Machine-learning estimates, not calculations

According to ML-estimated HSE06, Si-site Mo next to a Si-site vacancy (MoSi–VSi) in 4H-SiC (P63mc) has a complex binding energy for Mo_Si^{+} + V_Si^{0} -> (Mo_Si–V_Si)^{+} (positive if bound) of 1.18 eV.
According to ML-estimated HSE06, B-site Sn next to a Cr interstitial defect (Sn_B–Cr_i) in cubic BAs (F-43m) has a complex binding energy for Sn_B^{+} + Cr_i^{+} -> (Sn_B–Cr_i)^{2+} (positive if bound) of -0.46 eV.
At the surrogate HSE06 level, an Al-site vacancy next to a vanadium interstitial defect in α-Al2O3 shows a complex binding energy for V_Al^{2-} + vanadium_i^{3+} -> (V_Al–vanadium_i)^{+} (positive if bound) of 4.85 eV.
According to surrogate HSE06, O-site S next to Ga-site Sb (SO–SbGa) in monoclinic Ga2O3 has a complex binding energy for neutral pair from neutral constituents (positive if bound) of 0.2 eV.
According to ML-predicted HSE06, interstitial Cu next to interstitial O in monoclinic HfO2 (P21/c) has a complex binding energy for Cu_i^{2+} + O_i^{2-} -> (Cu_i–O_i)^{0} (positive if bound) of 1.48 eV.
According to ML-predicted HSE06, Ga-site Y next to a N self-interstitial (Y_Ga–N_i) in GaN has a complex binding energy for EF at the CBM (positive if bound) of 0.52 eV.
According to ML-HSE06, Al-site Ti next to a Be interstitial defect (Ti_Al–Be_i) in AlN has a complex binding energy for Ti_Al^{-} + Be_i^{0} -> (Ti_Al–Be_i)^{-} (positive if bound) of 0.91 eV.
According to surrogate HSE06, In on Si's site next to interstitial C in Si2N2O (Cmc21) has a complex binding energy for neutral pair from neutral constituents (positive if bound) of 2.75 eV.